# ML estimates for real and hypothetical materials

ML-DFT (r2SCAN) gives thallium in titanium at 550 K a free energy of segregation to grain boundaries of -0.3 eV. ML-DFT (r2SCAN) predicts that BaPt₂O₅ (#12) has an energy of formation of -1.3 eV/atom. ML-r2SCAN+U predicts that Al₃OF₇ (#9) has an estimated band gap of 6.8 eV. ML-RPBE gives a (101̄0)-oriented NiAs-type TiS surface an adsorption energy of O by RPBE of -1.4 eV. ML-DFT (r2SCAN) gives NbCrMnIn (#6) a plasma frequency of 2.0 eV. ML-r2SCAN+rVV10 predicts that a (001)-oriented MnNi₄Rh surface (#12) has a work function of 4.7 eV. ML-r2SCAN+rVV10 gives HfSiOxNy glass (Hf:Si = 74:26, O:N = 86:14) (remark: a learned potential made the glass) a density of 7.8 g/cm³. ML-DFT (r2SCAN) gives a (210)-oriented Ag₂HgGeS₂O₂ surface (#5) a surface energy of 0.3 J/m2. ML-r2SCAN with HSE06 band edges gives Be on Hg's site in Hg4BeSe5 (I-4) (in the growth that favours it most) (remark: further charges may be stable) a formation energy with Fermi level in mid gap of 0.1 eV. an ML model of a dielectric-dependent hybrid+SOC predicts that β-Al0.25In0.25Ga1.5O3/β-Al1.25Ga0.75O3 on β-Al0.75Ga1.25O3(010) (remark: this method failed a lab check) has a hole barrier from the first layer into the second of 0.1 eV. ML-hybrid DFT (HSE06) predicts that La₉Y₆Mn₅Al₅S₃₅ (#173) has an electronic permittivity of 6.1. ML-r2SCAN+rVV10 gives amorphous La52Mg48 oxynitride with 50% N (remark: a learned potential made the glass) a formation energy of -2.1 eV/atom. ML-hybrid DFT (HSE06) predicts that the (10-10) surface of La3AuGeS7 (P63) (from the bulk band edges) has an ionization energy of 6.0 eV. ML-r2SCAN+rVV10 with HSE06 band edges predicts that a cubic Y₃Al₅O₁₂(110)/orthorhombic Na₂PtO₂(001) junction has a valence offset (film less substrate) of -1.9 eV. ML-DFT (r2SCAN) predicts that Cu₇Zn₄Ti (#2) has an estimated band gap of 0.0 eV. ML-r2SCAN+rVV10 predicts that monolayer α-In2Se3 (octahedral In down) on Co(10-10) has a unrelaxed work of separation of 3.1 J/m². ML-r2SCAN+rVV10 predicts that a (101)-oriented Ta₂PtSe₂ surface (#139) has a work function of 4.5 eV. ML-hybrid DFT (HSE06) gives BaSnFeF₇ (#14) an electronic permittivity of 2.8. ML-hybrid DFT (HSE06) gives a (001)-oriented Ca₂ScGaO₅ surface (#74) (from the bulk band edges) an ionization energy of 6.6 eV. ML-DFT (r2SCAN) predicts that CdTcO4F (P4/nmm) has a mean electron mass of 4 m_e. ML-DFT (r2SCAN) predicts that a (001)-oriented LaMn₂AsTe₂O₁₂ surface (#2) has an adsorption energy of NO by r2SCAN of 1.9 eV. ML-DFT (r2SCAN) gives IrPaO₄ (#166) an energy of formation of -2.5 eV/atom. ML-DFT (r2SCAN) gives calcium dissolved at low concentration in Al (#225) a heat of solution from its element of 0.3 eV. ML-r2SCAN, quasi-harmonic to first order gives SrCu2Si5O13 (P1) a mean linear thermal expansion at 300 K by r2SCAN of 6 10⁻⁶/K. ML-r2SCAN+U gives Sr₂MnF₇ (#14) an energy of formation of -3.7 eV/atom. ML-DFT (r2SCAN) gives Li₄Ca₂₇Rh₂Au₃ (#59) an estimated band gap of 0.0 eV. ML-DFT (r2SCAN) gives SbZr₄Rh (#191) a plasma frequency of 3.4 eV. ML-DFT (r2SCAN) predicts that amorphous Ti57Si23B20 oxynitride with 16% N (remark: a learned potential made the glass) has a static dielectric constant of 15. ML-DFT (r2SCAN) gives K₂Li₄V₂Bi₂S₁₁ (#40) an electronic permittivity by r2SCAN of 5.2. ML-r2SCAN+rVV10 gives CdAlAsS (#160) a bulk modulus of 69 GPa. ML-DFT (r2SCAN) gives amorphous Si69La31 oxide (remark: a learned potential made the glass) a static dielectric constant of 9. ML-hybrid DFT (HSE06) predicts that a copper-for-lithium substitution in LiBi₁₃Se₃S₁₇ (#1) (remark: further charges may be stable) has a transition level above valence band (+1/0) of 0.9 eV.